Estimates, from a fitted model

compound | ML-estimated formation enthalpy [eV atom⁻¹]
HoSb3 = -0.63
spinel Ti3N4 = -1.5
NaMnCoO4 (space group Fd-3m, No. 227) = -1.8
BrN = 0.23
Sm5Sb2TeS7 = -1.8
GdFe2Ag15Pd6 = -0.10
Na2Se2Tl = -0.9
Tm3GaAs4 = -1.2
Sc3Al5Te12 (space group Ia-3d, No. 230) = -0.9
Cr1.48Fe0.52O3 (space group R-3c) = -2.2
SrZrO4 = -3.1
AsH4Al(SO4)2 = -1.5
NiSn3 = -0.19
NaLa = 0.05
KCF2 = -2.0
NbO2Cl = -2.5